Estimates for ideal, clean interfaces

Crystal, Theory, Remark, Separation work [J m⁻²]
film of TiAlN2 (001) (P4/mmm) [rock salt (100)] on CdSnP2 (110) (I-42d), ML-estimated r2SCAN+rVV10, this method failed a lab check: work of separation, 1.74
film of Au (111) (Fm-3m) on InTe (100) (Fm-3m), ML-estimated r2SCAN+rVV10, -, 1.18
film of MnTiO3 (01-12) (R-3) on BeSe (110) (F-43m), ML-estimated r2SCAN+rVV10, -, 1.06
film of Ir3Si (001) (I4/mcm) on Gd3BiO3 (20-1) (C2/m), ML-estimated r2SCAN+rVV10, this method failed a lab check: work of separation, 3.42